AcCoRuO6 (P312) by ML-r²SCAN+U → ΔH_f -1.91 eV/atom
BaMgGeO4 (Cmcm, no. 63) by ML-r2SCAN meta-GGA → K_0 101 GPa
ZrC/InGaAs2(001) by ML-r2SCAN meta-GGA → interface energy E_int 0.30 J m-2
Y2NiGa8 (P2_1/c, no. 14) by ML-r2SCAN meta-GGA → K_0 83 GPa
interface of InP with Si1−xSnx (x = 0.125), pseudomorphic on InP(001) by ML-HSE06+SOC (remark: this method failed a lab check) → conduction band discontinuity ΔE_c (positive if higher in Si0.875Sn0.125) -0.25 eV
Y2CrSiCO10 (P2_12_12_1, no. 19), (1 1 1) surface, from the bulk band edges by ML-HSE06 hybrid DFT → ionisation energy 8.36 eV
BaBe3Al2Te4S3 (I422, no. 97) by ML-r²SCAN+rVV10 → hole effective mass m_p* 0.75 m_0
glassy Si0.55Ta0.29Y0.16O1.1N0.64 by ML-r2SCAN meta-GGA (remark: a learned potential made the glass) → estimated E_g (with band tails) 2.69 eV
interface of LaScO3 with CaxPb1−xSnO3 (x = 0.5), pseudomorphic on SrTi0.5Ge0.5O3(001) by an ML model of a dielectric-dependent hybrid+SOC (remark: this method failed a lab check) → valence band discontinuity ΔE_v (positive if higher in LaScO3) -0.73 eV
C15H8N2OS (P2_1, no. 4) by ML-r²SCANh (remark: without LO-TO splitting) → maximum zone-center phonon frequency (no LO-TO splitting) 3150 cm⁻¹
glassy ZnO-doped Y2O3 (24.6 mol% ZnO) by ML-r2SCAN meta-GGA (remark: a learned potential made the glass) → dielectric constant κ (static) 18.1
K8I3Br4Cl (R-3m) by ML-HSE06 hybrid DFT → estimated energy band gap 5.10 eV
TaNi15Ge4 (P4/mmm, no. 123), (1 1 5) surface by an ML model of the study of adsorption in HSE06+D4 (starting from r²SCAN+rVV10's structures) → S* adsorption energy ΔE_ads (hybrid DFT, HSE06+D4) -2.70 eV
interface of β-Al1.25In0.25Ga0.5O3 with β-AlInxGa1−xO3 (x = 0.25), pseudomorphic on β-Al0.25In0.25Ga1.5O3(001) by an ML model of a dielectric-dependent hybrid+SOC (remark: this method failed a lab check) → conduction band discontinuity ΔE_c (positive if higher in β-AlIn0.25Ga0.75O3) -0.12 eV
TiCo2Al2N (P6_3/mmc, no. 194) by ML-r2SCAN meta-GGA → estimated energy band gap 0.00 eV
La2Co(TeO3)4 (P2_1/c, no. 14), V_Te^0, Te-rich conditions by ML-r2SCAN meta-GGA → formation energy E_f 4.36 eV
Zn5O4 (Pc, no. 7) by ML-r2SCAN meta-GGA → estimated energy band gap 0.00 eV
amorphous SiO2/HfO2 with an oxide layer of 50% Nd and 50% U, at 3.6×10¹⁴ cations/cm² by ML-r2SCAN meta-GGA (remark: a learned potential made the glass; this method failed a lab check; the HfO2 is largely crystalline) → V_th shift -0.281 V
K3Fe2S4 (Pnma), at 300 K by ML-r²SCAN+rVV10 → monoisotopic lattice thermal conductivity 1.00 W/(m K)
Na2BeGeS4 (I-4, no. 82), Ge_Na by ML-r²SCAN with HSE06 band edges (remark: further charges may be stable) → (0/−) defect level above the top of the valence band 2.38 eV
NdMg2(100)/BaSnO3(100) contact by ML-r²SCAN+rVV10 with HSE06 band edges (remark: this method failed a lab check; 4f levels left out) → Φ_Bn -0.89 eV
technetium (Tc) (P6_3/mmc, no. 194), technetium vacancy migration, path: the easiest by ML-r²SCAN on a learned potential's paths → E_m 1.11 eV
Ga2Ge2O7 (C2/c), Sb on Ge's site by ML-r²SCAN with HSE06 band edges (remark: further charges may be stable) → (0/−) defect level above the top of the valence band 3.58 eV
Zn (Fm-3m), dilute Mg solute by ML-r2SCAN meta-GGA → enthalpy of solution from the pure element 0.01 eV